Source of all values: a machine-learned model estimating the named method's output, not calculations or measurements. Some random noise has been added.

The entry for the In(101)-on-B-ended aluminium diboride-type MgB2(0001) interface carrying 9.5 atoms/nm² of Mg (remark: this method has passed no lab check, and failed one on pairs that react) records the estimated r2SCAN+rVV10 relaxed film-substrate work of separation as 1.52 J/m².
We consider In(101) on N-ended TaN(0001) (tungsten carbide structure) with 7.5 atoms/nm² of Cr between them (remark: this method has passed no lab check, and failed one on pairs that react), for which the estimated r2SCAN+rVV10 film-substrate work of separation (including relaxation, with the impurity remaining on the surface where it is more stable) is 2.5 J/m².
With exchange and correlation described by estimated HSE06, the pair binding energy (neutral charge states, negative if unbound) for a complex of Ga on the W sublattice and an added H atom on top of the layer at nearest-neighbour separation in monolayer WSe2 is 1.88 eV.
Estimated HSE06 puts the incremental interstitial binding energy for a single Au interstitial trapped by the PV complex in Si (Fd-3m) (remark: all defects neutral) at 5.5 eV.
Result for SnO (P4/nmm) containing an interstitial S atom and Cl occupying one O site as nearest neighbours, estimated HSE06 level, pairing energy (isolated neutral defects minus neutral pair, positive if bound): 0.66 eV.
For a system consisting of germanium containing an interstitial O atom attached to the NV cluster, the estimated HSE06 incremental binding energy (separate cluster and interstitial minus the combined complex, all neutral) is 1.8 eV.
Evaluating the neutral complex binding energy for the vanadium interstitial with Y substituting for Ga as its nearest neighbour in Ga2O3 (C2/m) with estimated HSE06 gives about 0.2 eV.
Turning to the interface between NiAl(110) and TaN(11-20) (ε-TaN structure) containing a sheet density of 2.9e14 N atoms per cm² (remark: not checked against measurements), the estimated r2SCAN work of separation amounts to 1.2 J/m2.
Here the interfacial work of separation for a film of Pt(001) on La2SiO5(100) (X1 oxyorthosilicate structure) with O at 0.54 monolayer coverage at the interface (remark: not checked against measurements) is given by estimated r2SCAN as 0.8 J/m².
For Ru(0001)/litharge-type PbO(001) with N impurities at 3.2e14 cm⁻² between film and substrate (remark: not checked against measurements), the work of adhesion (energy per area to part the interface into relaxed surfaces, leaving the impurity where the energy is lower) expected from estimated r2SCAN is 0.3 J/m².
We consider a pair of adjacent defects in monoclinic HfO2 comprising Bi on the O sublattice and interstitial Ta (remark: all defects neutral), for which the estimated HSE06 pairwise binding energy is about 3.3 eV.
Within estimated HSE06, the capture energy (drop in energy on adding one neutral interstitial to the neutral cluster) for the H interstitial added to a dopant-vacancy complex of composition B3V in Si (Fd-3m) comes to about 2.5 eV.
In this work, the defect-pair binding energy for a pair of adjacent defects in germanium comprising Re on a host lattice site and the Nb_Ge substitutional defect (remark: all defects neutral) at the estimated HSE06 level is 2.06 eV.
Question: For the Cu(111)/TiSi-ended Ti5Si3(10-11) (Mn5Si3 structure) boundary decorated with Si at a coverage of 0.57 ML (remark: this method has passed no lab check, and failed one on pairs that react), what is the relaxed work of separation (impurity left on the energetically preferred surface) in estimated r2SCAN+rVV10? Answer: 3.04 J/m².
Method: estimated r2SCAN; property: energy of segregation (dopant at the optimal interface site minus dopant in the semiconductor); structure: Ni on Si(001) with In on the Si sublattice at the interface (remark: an idealized interface); value: about -2.60 eV.
With the estimated r2SCAN functional, the energy of segregation (dopant at the optimal interface site minus dopant in the semiconductor) for a single Sb atom replacing Si at the interface of ScB12 on Si(001) (remark: an idealized interface) works out to -1.0 eV.
Estimated r2SCAN | substitutional C at an interface site in the IrSi (MnP type)/SiGe(001) stack (remark: an idealized interface) | segregation energy per dopant atom | 0.2 eV
Estimated interface segregation energy for an interstitial Ni atom where CoSi2 meets Si(111) (remark: an idealized interface) (estimated r2SCAN): -1.2 eV.
